About these data: all values are estimated by a machine-learned model of the named method and are neither calculated nor measured. Some random noise has been added.

For the segregation energy of one Ag atom in an interstitial position sitting between the YPt2 film and the Si(110) surface (remark: an idealized interface), ML-predicted r2SCAN yields -1.5 eV.
We consider a single B atom replacing Si placed at the Hf3Ge2 (U3Si2 type)-on-Si(001) interface (remark: an idealized interface), for which the ML-predicted r2SCAN best-site segregation energy is -1.0 eV.
With exchange and correlation described by ML-predicted r2SCAN, the segregation energy for Ta at an interstitial site where FeB4 meets SiGe(001) (remark: an idealized interface) is -3.9 eV.
In this work, the bulk-to-interface transfer energy (dopant energy at the best interface site minus that in the semiconductor) for the PdGe/Ge(001) heterointerface hosting an extra Co atom between lattice sites (remark: an idealized interface) at the ML-predicted r2SCAN level is -1.8 eV.
ML-predicted r2SCAN predicts the best-site segregation energy for the Cu_i defect located at the Si(111)/LaOs2 (relaxed from COD 1537874) boundary (remark: an idealized interface) to be about -1.5 eV.
The segregation energy (minimum dopant energy over interface sites minus its energy within the semiconductor) for the Ni3Ge/Si(111) interface with substitutional N on the Si site (remark: an idealized interface), according to ML-predicted r2SCAN, is -1.60 eV.
Our ML-predicted r2SCAN estimate of the segregation energy (dopant energy at the best interface site minus that inside the semiconductor) for the EuSi2/Si(001) heterointerface hosting a single Te atom replacing Si (remark: an idealized interface) is -3.91 eV.
The ML-predicted r2SCAN number for the dopant segregation energy (positive if the dopant prefers the semiconductor interior to every interface site) of the Ni/SiGe(110) interface with Hf at an interstitial site (remark: an idealized interface) is -3.7 eV.
Method: ML-predicted r2SCAN; property: segregation energy (minimum dopant energy over interface sites minus its energy within the semiconductor); structure: the EuSi2 (ThSi2 type)/Si(110) interface with W at an interstitial site (remark: an idealized interface); value: -2.67 eV.
